formula; symmetry; case; functional; remark; result
Cd2In6P9SbSn2; Pccm, No. 49; temperature: 300; ML-r2SCAN+rVV10; -; isotopically pure average lattice thermal conductivity at 300 K (r2SCAN, BTE) 12.1 W/m-K
monoclinic HfZrO4(001) [ferroelectric hafnia (100)]/BaSnO3(110) heterointerface; -; -; ML-r2SCAN+rVV10 with HSE06 band edges; -; valence band step from BaSnO3 to HfZrO4 0.02 eV
melt-quenched amorphous Si0.83Sr0.17O0.973N0.571; -; -; ML-r2SCAN+rVV10; a learned potential made the glass; material density 2.99 g/cm3
Ba6In2O9; I4/m, No. 87; -; ML-r2SCAN, without spin-orbit coupling, over all directions; -; average electron effective mass 0.47 m₀
melt-quenched amorphous 65SnO2·21ZnO·14TiO2; -; -; ML-r2SCAN; a learned potential made the glass; low-frequency dielectric constant 15.9
Fm-3m RbF(100) on R3m MoS2(0001); -; -; ML-r2SCAN+rVV10; this method failed a lab check; work of interfacial separation 0.24 J/m²
Ba2SrPu15Pt18; R-3m; -; ML-r2SCAN; -; ħω_p 1.67 eV
AlCrO4F; P41212; (110) surface, from the bulk band edges; ML-HSE06; -; VBM depth below vacuum 10.35 eV
F-43m AlP(110) on P42/m La2Pd2O5(100); -; -; ML-r2SCAN+rVV10 with HSE06 band edges; -; valence band step from La2Pd2O5 to AlP 1.08 eV
Y(0001)/monolayer phosphorene junction; -; -; ML-r2SCAN+rVV10; -; work of separation without relaxation 3.87 J/m²
melt-quenched amorphous B15N13H72 (at.%, mass density 1.892 g cm⁻³); -; -; ML-r2SCAN; a learned potential made the glass; low-frequency dielectric constant 5.53
fluorapatite (calcium fluoride phosphate); -; -; ML-r2SCAN; -; static ε_r 10.0
PbCl2-type calcium fluoride; -; vacant fluorine site; ML-HSE06; further charges may be stable; (+1/0) level relative to the valence band maximum 7.58 eV
MgSeO3 (magnesium selenite); R-3, No. 148; -; ML-r2SCAN+U and HSE06; -; static ε_r 6.43
Ca2LaO6Sb; P21/c, No. 14; -; ML-r2SCAN; -; average electron effective mass 0.87 m₀
walstromite (BaCa2O9Si3); -; nitrogen replacing oxygen; ML-HSE06; further charges may be stable; (0/−1) level relative to the valence band maximum 2.10 eV
melt-quenched amorphous (B2O3)0.74(La2O3)0.26; -; -; ML-r2SCAN with HSE06's shift; "a learned potential made the glass; this method failed a lab check"; estimated Tauc gap 6.65 eV
Ba5Mn4O21Tl8; I4/m, No. 87; -; ML-r2SCAN; -; G-modulus 35.5 GPa
SiO2/HfO2 (amorphous, oxide dipole layer with Lu/Tl = 50/50); -; -; ML-r2SCAN; "a learned potential made the glass; this method failed a lab check; the HfO2 is largely crystalline"; change in threshold voltage -0.742 V
Hf(0001)/NiAs(10-10) stack; -; -; ML-r2SCAN+rVV10; this method failed a lab check; work of interfacial separation 3.45 J/m²
monolayer ZrS3 on Cu(100); -; -; ML-r2SCAN+rVV10 with HSE06 band edges; this method failed a lab check; Schottky barrier Φ_n 0.25 eV
V3Y in contact with a-ZrO2; -; -; ML-r2SCAN; "a learned potential made the glass; this method failed a lab check"; effective gate work function φ_m,eff 3.59 eV
O5Sr3Ti; I4/mcm, No. 140; (101) slab, from the bulk band edges; ML-HSE06; -; VBM depth below vacuum 5.53 eV
La3Pt8Sn; R3m, No. 160; -; ML-r2SCAN; -; ħω_p 2.65 eV
Cu(100)/monolayer SnSe2 junction; -; -; ML-r2SCAN+rVV10; -; work of separation without relaxation 3.07 J/m²
CuMnO3Sb; P-31m, No. 162; (10-11) slab; ML-r2SCAN; -; WF 4.29 eV
Au6HfIn; C2/m, No. 12; neutral vacant hafnium site, Hf-rich chemical potentials; ML-r2SCAN; -; defect formation enthalpy ΔH_f 2.03 eV
SrTe4Zn3; I-42m, No. 121; zinc-on-tellurium antisite; ML-HSE06; further charges may be stable; (+1/0) level relative to the valence band maximum 0.99 eV
TaNbWMn; P4mm; -; ML-r2SCAN; -; G-modulus 94 GPa
SrSO4 (strontium sulfate); Pnma, No. 62; nitrogen replacing oxygen; ML-r2SCAN with HSE06 band edges; further charges may be stable; (0/−1) level relative to the valence band maximum 2.73 eV
NbNiPt; Pnma; -; ML-r2SCAN, quasi-harmonic to first order; -; average linear CTE at 300 K (r2SCAN) 8.8 10⁻⁶/K
CaCN2 (calcium cyanamide); R-3m, No. 166; neutral vacant calcium site, Ca-rich chemical potentials; ML-r2SCAN; -; defect formation enthalpy ΔH_f 8.45 eV